Estimated by a model fitted to DFT

crystal  method  remark  W_sep [J/m^2]
tetragonal ZnSiAs2(101) with a face-centered cubic Al(110) overlayer  ML-r2SCAN+rVV10  this method failed a lab check: work of separation  0.88
cubic CoSi(110) with a monoclinic Nb2Se3(10-1) overlayer  ML-r2SCAN+rVV10  -  0.69
hexagonal ZrNi3(0001) with a β-DyH2(110) overlayer  ML-r2SCAN+rVV10  -  2.45
cubic NbC(100) with a rhombohedral As(0001) overlayer  ML-r2SCAN+rVV10  -  0.91
Fd-3m LiGa(111) on P63/mmc Pt2B(0001)  ML-r2SCAN+rVV10  -  2.43
orthorhombic NiSi(011) with an α-Tl(10-11) overlayer  ML-r2SCAN+rVV10  -  1.43
orthorhombic Ag2BaSnS4(100) with a face-centered cubic Au(110) overlayer  ML-r2SCAN+rVV10  this method failed a lab check: work of separation  0.94
orthorhombic K2Se3(110) with a hexagonal WN(10-12) overlayer  ML-r2SCAN+rVV10  this method failed a lab check: work of separation  1.74
chalcopyrite AgGaTe2(110) with an anti-ThCr2Si2-type Gd2BiO2(101) overlayer  ML-r2SCAN+rVV10  this method failed a lab check: work of separation  1
tetragonal Sr3SiO5(100) with an orthorhombic Ni2Si(100) overlayer  ML-r2SCAN+rVV10  this method failed a lab check: work of separation  1.17
Fd-3m YNi2(110) on P-62m Pt2Ge(10-10)  ML-r2SCAN+rVV10  -  3.88
hexagonal Zr5Si3(0001) with a hexagonal Ti2InN(0001) overlayer  ML-r2SCAN+rVV10  -  4.26